# Estimates from a network trained on simulations for real and hypothetical materials (not first-principles results)

ML-HSE06 gives the (001) surface plane of SrLaCuSe₃ in Cmcm (from the bulk band edges) a valence band maximum below the vacuum level of 5.55 eV.
ML-HSE06 gives the (010) surface of Ba2CuInS4 in Pna21 (from the bulk band edges) a valence band maximum below the vacuum level of 4.76 eV.
ML-r²SCAN predicts that the (3-1-21) surface plane of Mg₂TiGeO₆ in R3 (from the bulk band edges) has a valence band maximum below the vacuum level of 7.73 eV.
ML-HSE06 predicts that the (111) surface plane of Sr₉Cu₂Zn₄O₁₄ in C2/m (from the bulk band edges) has a valence band maximum below the vacuum level of 4.37 eV.
ML-HSE06 gives the (100) surface plane of KSb₃S₆ in C2/c (from the bulk band edges) a valence band maximum below the vacuum level of 5.41 eV.
ML-r²SCAN gives the (111) surface plane of LaGe₂I₃F₄ in C2/c (from the bulk band edges) a valence band maximum below the vacuum level of 5.90 eV.
ML-r2SCAN+U predicts that the (210) surface plane of copper(I) perrhenate (CuReO₄) in P-43m (from the bulk band edges) has a valence band maximum below the vacuum level of 6.64 eV.
ML-r2SCAN+rVV10 predicts that the (100) surface plane of SrAu₂Br₈ in I422 (from the bulk band edges) has a valence band maximum below the vacuum level of 7.17 eV.
ML-HSE06 predicts that the (10-3) surface plane of Ga₅Cr₃O₁₂ in P2₁/m (from the bulk band edges) has a valence band maximum below the vacuum level of 7.38 eV.
ML-r2SCAN+U gives the (101) surface of SrZnCr(PO4)2 in P-1 (from the bulk band edges) a valence band maximum below the vacuum level of 4.58 eV.
ML-HSE06 predicts that the (101) surface plane of InGa₄CSe₄S₄ in P2₁ (from the bulk band edges) has a valence band maximum below the vacuum level of 6.38 eV.
ML-HSE06 gives the (001) surface plane of iron(III) sulfide (Fe₂S₃) in Pbcn (from the bulk band edges) a valence band maximum below the vacuum level of 6.39 eV.
ML-HSE06 predicts that the (0001) surface plane of Sr₂PdSb₆O₁₂ in R-3 (from the bulk band edges) has a valence band maximum below the vacuum level of 5.33 eV.
ML-r2SCAN+U gives the (10-17) surface plane of BeV₂O₆ in R3 (from the bulk band edges) a valence band maximum below the vacuum level of 9.04 eV.
ML-HSE06 gives the (021) surface plane of LaMg₂NbAs₄ in Pmn2₁ (from the bulk band edges) a valence band maximum below the vacuum level of 4.69 eV.
ML-HSE06 predicts that the (110) surface plane of SrCaMo₂O₈ in I-4m2 (from the bulk band edges) has a valence band maximum below the vacuum level of 8.80 eV.